## AlSi4C4N [Pmc2_1, orthorhombic], V(N)^0, N-rich limit
ML-DFT (r2SCAN) results
E_form: 5.47 eV

## Lu2Hf3Be2GaPN10 [P-1], neutral N vacancy, N-rich
ML-DFT (r2SCAN) results
E_form: 2.43 eV

## NiGa2 [Immm], neutral Ni vacancy, Ni-rich
ML-DFT (r2SCAN) results
E_form: 1.16 eV

## KTl2V3F12 [R-3m], neutral V vacancy, V-rich
ML-r2SCAN+U results
E_form: 5.76 eV

## SrAl2Ge2O8 [P-3, trigonal], V(Sr)^0, Sr-rich limit
ML-DFT (r2SCAN) results
E_form: 12.72 eV

## NbVAs [Pnma], neutral Nb vacancy, Nb-rich
ML-DFT (r2SCAN) results
E_form: 1.26 eV

## CuBe2GaS4 [I-42m], neutral Ga vacancy, Ga-rich
ML-DFT (r2SCAN) results
E_form: 3.97 eV

## InBO3 [R-3c, rhombohedral], V(O)^0, O-rich limit
ML-DFT (r2SCAN) results
E_form: 5.93 eV